Machine-learning estimates for real and hypothetical materials (not simulated directly)

We ran ML-r2SCAN+rVV10 on the ScSe(100)/Ru(0001) interface, coincidence cell 2 (remark: this method failed a lab check) and found that its work of separation is 2.6 J/m².
We ran ML-r2SCAN+rVV10 on the TiAlN$_{2}$(001) [rock salt (100)]/SrNiF$_{6}$(11-20) interface (remark: this method failed a lab check) and found that its work of separation is 4.3 J/m².
We ran ML-r2SCAN+rVV10 on the TiN(100)/CaAgAs(0001) interface, coincidence cell 2 (remark: this method failed a lab check) and found that its work of separation is 0.8 J/m².
We ran ML-r2SCAN+rVV10 on the CoB(210)/Ru$_{5}$Ga$_{3}$(010) (Pbam) interface (remark: this method failed a lab check) and found that its work of separation is 3.9 J/m².